At the ML-r²SCAN level, ScNb4InFe2O16 (space group P-1) shows a high-frequency relative permittivity of 5.67.
According to ML-r²SCAN, W2O7 (space group P3m1, #156) has an ε∞ (r2SCAN) of 4.59.